These calculated values have been blurred a little, so none is exact.

This section concerns the S–O co-doped Σ13(510) boundary of molybdenum (S in interstice 1, O in interstice 2), whose segregation energy per defect in approximate LDA (VASP, on a learned potential's structure) is -2.61 eV.
We consider the Cd-on-Al or Cd-on-Ga substitutional defect at the interface of Al0.5Ga0.5As on (001) GaAs (sheet concentration of 1.56×10¹⁴ atoms/cm²), for which the approximate HSE06 hybrid DFT segregation energy (from the interior of Al0.5Ga0.5As) is about -0.11 eV.
The table lists the approximate r2SCAN meta-GGA migration barrier (in all three dimensions) for sulfur interstitial migration in O3SrTi (I4/mcm, tetragonal, tetragonal, q = 0) as 0.7 eV.
As for diffusion of nickel-site cobalt via nickel vacancies in Ni (Fm-3m, cubic, fcc), the vacancy formation energy with approximate r2SCAN meta-GGA comes out at about 1.14 eV.
In the case of ErPt2 on Ge(001) (remark: this method failed its lab check; 4f levels left out), the hole barrier from approximate r2SCAN with HSE06 band edges is about 0.31 eV.
Note that the approximate r2SCAN meta-GGA segregation energy at the deepest site for In in the Ir matrix (T = 400 K) is -1.16 eV.
Approximate r2SCAN meta-GGA | a Sn(Zn)-In(Zn) pair in wurtzite OZn | transition level above valence band (+2/+1) | about 1.4 eV
This section concerns the orthorhombic Y4C5(110)/cubic V3Sn(100) interface, whose work of separation in approximate r2SCAN+rVV10 is about 2.9 J/m².
Note on diffusion of aluminum-site indium via aluminum vacancies in Al (Fm-3m, cubic, fcc): vacancy formation energy with approximate r2SCAN meta-GGA is 1.02 eV.
The entry for a V(Si)-Cl(C) pair in 4H-CSi (remark: v_Si can rearrange into a lower defect) records the approximate HSE06 hybrid DFT binding energy (positive if they attract) (between neutral defects) as 7.56 eV.
For the trigonal BaMg2P2(0001)/tetragonal GdVO4(100) heterojunction (remark: 4f levels left out), the approximate r2SCAN+rVV10 with HSE06 band edges conduction offset (film less substrate) is 1.26 eV.
For reference, the approximate r2SCAN meta-GGA migration barrier (in all three dimensions) for germanium interstitial migration in In2O3 (Ia-3, cubic, bixbyite, q = +4) (remark: r2SCAN's barrier changed by -0.67 eV from the smaller supercell to the larger, so it may not be converged in the cell's size) is 1.34 eV.
Within the approximate HSE06 hybrid DFT approximation, the transition level above valence band (+1/0) for C on Si's site next to interstitial Na in alpha-quartz SiO2 (P3221) (remark: C_Si–Na_i can rearrange into a lower defect) takes the value 5.80 eV.
